Estimated by a model fitted to DFT

{"compound": "P6_322 Ni3N(10-11) on Fm-3m SrSe(100)", "method": "estimated r2SCAN+rVV10", "remark": "this method failed a lab check: work of separation", "work per unit area to separate the interface into two free surfaces [J/m2]": 1.42}